compound & symmetry & system & functional & formation energy of a close antisite pair [eV] \\
\hline
Sr2CrMoO6 & I4/m & Cr and O on each other's sites, charge: 0 & ML-r²SCAN & 9.59 \\
SnFe3 & P63/mmc & pair of Fe_Sn and Sn_Fe antisite defects, charge: 0 & ML-r²SCAN & 1.94 \\
NiAuCa & Pnma & pair of Au_Ni and Ni_Au antisite defects, charge: 0 & ML-r²SCAN & 0.17 \\
WCr3MgCa5 & Fm-3m & pair of Cr_W and W_Cr antisite defects, charge: 0 & ML-r²SCAN & 0.40 \\
URuCu4 & P-62m & Cu and Ru on each other's sites, charge: 0 & ML-r²SCAN & 0.04 \\
CoHf & Pm-3m & pair of Hf_Co and Co_Hf antisite defects, charge: 0 & ML-r²SCAN & 3.34 \\
Al2CoS4 & Fd-3m & pair of Al_Co and Co_Al antisite defects, charge: 0 & ML-r2SCAN+rVV10 & 0.66 \\
cobalt antimony sulfide (CoSbS) & Pmn21 & pair of Sb_Co and Co_Sb antisite defects, charge: 0 & ML-r²SCAN & 4.65 \\
AlLuN2 & Pna21 & pair of Al_Lu and Lu_Al antisite defects, charge: 0 & ML-r²SCAN & 1.09 \\
TaLi4Sb3O12 & R3 & pair of Sb_Ta and Ta_Sb antisite defects, charge: 0 & ML-r²SCAN & -0.02 \\
WLa3O7 & Cmc21 & pair of La_W and W_La antisite defects, charge: 0 & ML-r²SCAN & 2.74 \\
Y3W2Si3 & Cmcm & W and Si on each other's sites, charge: 0 & ML-r²SCAN & 2.88 \\